Approximate values from a learned model (not simulated directly):

When La4Co2Sn (Cc) is calculated with ML-r2SCAN, the formation energy is -0.26 eV atom⁻¹.
We ran ML-r2SCANh on Zr3N4 (P23) and found that its formation energy is -1.78 eV atom⁻¹.
We ran ML-r2SCAN on Ti12Zn15In2Ni (P21) and found that its formation energy is -0.23 eV atom⁻¹.
We ran ML-r2SCAN on La9In7Co3NiSn2 (P-4) and found that its formation energy is -0.50 eV atom⁻¹.
When Ba2Cl3F13 (P1) is calculated with ML-r2SCAN, the formation energy is -1.85 eV atom⁻¹.
When Ca2VO4F (C2/c) is calculated with ML-r2SCAN, the formation energy is -3.32 eV atom⁻¹.
When Mo2S4(PS4) (P212121) is calculated with ML-r2SCAN+U, the formation energy is -0.54 eV atom⁻¹.
We ran ML-r2SCAN on V2B2C (R-3m) and found that its formation energy is -0.64 eV atom⁻¹.
When Ta8CuSe2 (Amm2) is calculated with ML-r2SCANh, the formation energy is -0.23 eV atom⁻¹.
We ran ML-r2SCAN0 on PbHf7O16 (Fm-3m) and found that its formation energy is -3.49 eV atom⁻¹.
When LiBV4O12 (C2/c) is calculated with ML-r2SCAN, the formation energy is -2.48 eV atom⁻¹.
When LaAl2Pb (Pmma) is calculated with ML-r2SCAN, the formation energy is -0.44 eV atom⁻¹.